According to ML-DFT (r2SCAN), amorphous Al31Ta26Si24Sr19 oxide (remark: a learned potential made the glass) has a formation energy of -3.11 eV/atom.

According to ML-DFT (r2SCAN), amorphous Si59La23Ti18 oxide (remark: a learned potential made the glass) has a formation energy of -3.15 eV/atom.

At the ML-DFT (r2SCAN) level, amorphous Si59Sc41 oxide (remark: a learned potential made the glass) shows a formation energy of -3.19 eV/atom.

According to ML-r²SCAN+D3, non-crystalline Ge13As22Sb19Te35S11 (remark: a learned potential made the glass) has a formation energy of 0.02 eV/atom.